A fitted model's guesses for real and hypothetical materials (not first-principles results).

Co8Ni5(0001) surface in R-3m by ML-r2SCAN => electron work function 4.86 eV
Th3Ga2C2(112) surface in I4/mmm by ML-r2SCAN => electron work function 2.94 eV
Zr4Si12NiPt3(112) surface in P4/mmm by ML-r2SCAN => electron work function 4.48 eV
Ca3Al2ZnSn3Ir3(11-20) surface in P3m1 by ML-r2SCAN => electron work function 3.84 eV